{"compound": "RbLaS2", "space_group": "R-3m", "method": "ML-r2SCAN meta-GGA", "linear pressure coefficient of E_g [meV/GPa]": -40}
{"compound": "SrMgSnIn2", "space_group": "I4mm", "method": "ML-r2SCAN meta-GGA", "worst-axis ρ_0λ [×10⁻¹⁶ Ω m²]": 41.7}
{"compound": "Tb4Sm2In6Fe3", "space_group": "P63", "method": "ML-r2SCAN meta-GGA", "electronic DOS at the Fermi energy [per eV per atom]": 0.547}
{"compound": "HfCoRuGe", "space_group": "F-43m", "method": "ML-r2SCAN meta-GGA", "volume-normalized absorption cross section of a small nanosphere in water (400–700 nm) [μm²/μm³]": 7.04}
{"compound": "PdAu3Bi4", "space_group": "Pmm2", "method": "ML-r2SCAN meta-GGA", "elastic tensor component C12 [GPa]": 71}
{"compound": "NaMgCoCl6", "space_group": "P-1", "method": "ML-r2SCAN shifted to the HSE06 gap", "α_dir(589 nm) [per μm]": 0.0}
{"compound": "Mg3Zr2O6", "space_group": "I4/mmm", "method": "ML-r2SCAN meta-GGA", "density of states at the Fermi energy [per eV per atom]": 0.110}
{"compound": "AgAtCl4", "space_group": "I4/mcm", "method": "ML-r2SCAN+rVV10 shifted to the HSE06 gap", "refractive index along the c axis at 589 nm": 2.55}
{"compound": "Y3Zn2In", "space_group": "P4/mmm", "method": "ML-r2SCAN meta-GGA", "R(550 nm) [%]": 53.2}
{"compound": "ScZr3W8", "space_group": "R3m", "method": "ML-r2SCAN meta-GGA", "real part of the dielectric constant at a wavelength of 633 nm": 6.4}
{"compound": "BaCo4Sb2O12", "space_group": "I4/m", "system": "T = 300 K", "method": "ML-r2SCAN meta-GGA", "median MFP of heat-carrying phonons [nm]": 65}
{"compound": "Sn3Al2", "space_group": "P42/mnm", "method": "ML-r2SCAN meta-GGA", "plasmonic quality factor −ε_1/ε_2 at 633 nm": 1.17}
{"compound": "YHf3ScZn8In3", "space_group": "P4/mmm", "method": "ML-r2SCAN meta-GGA", "Young modulus [GPa]": 137}
{"compound": "BaMg15", "space_group": "P-1", "method": "ML-r2SCAN+rVV10", "ρ_calc [g cm⁻³]": 2.06}
{"compound": "K4NaNp3O12", "space_group": "Im-3m", "method": "ML-r2SCAN meta-GGA", "volume per atom [Å³ per atom]": 15.7}
{"compound": "Pr2Ni5Pb", "space_group": "Cmcm", "method": "ML-r2SCAN meta-GGA", "width of the hyperbolic region [eV]": 0.000}
{"compound": "Sr2GeTe3", "space_group": "P-3m1", "method": "ML-HSE06 hybrid DFT", "estimated lowest direct bandgap [eV]": 2.15}
{"compound": "La2AuInTe5", "space_group": "Cmc21", "method": "ML-r2SCAN shifted to the HSE06 gap + SOC", "birefringence Δn at long wavelengths": 0.182}
{"compound": "La3Hf2CrRu3Pt", "space_group": "Pnma", "method": "ML-r2SCAN meta-GGA", "RMS Fermi velocity [×10⁵ m/s]": 2.87}
{"compound": "Sr14V14O39", "space_group": "P1", "method": "ML-r2SCAN+U", "E(VB) − E(VB−1) in the spin channel of the valence-band maximum [eV]": 0.016}
{"compound": "KTlO", "space_group": "Pnma", "method": "ML-r2SCAN+rVV10", "atomization energy per atom with SOC [eV/atom]": 2.90}
{"compound": "Hf2V3Co", "space_group": "R-3m", "method": "ML-r2SCAN meta-GGA", "R(633 nm) [%]": 66.0}
{"compound": "Sc2Ru2B", "space_group": "P4/mbm", "method": "ML-r2SCAN meta-GGA", "T_ord (mean field) [K]": 98}
{"compound": "CaZnCrF7", "space_group": "P21/c", "method": "ML-r2SCAN meta-GGA", "energy separation to the next conduction band [eV]": 0.03}